These calculated values have been blurred a little, so none is exact

When a complex of an Al atom occupying a Hf site and interstitial F in monoclinic HfO2 is calculated with approximate HSE06 (remark: Al_Hf–F_i(0) can rearrange into a lower defect; Al_Hf–F_i can rearrange into a lower defect; the host may rearrange around F_i(0); F_i can rearrange into a lower defect), the neutral binding energy is 2.33 eV.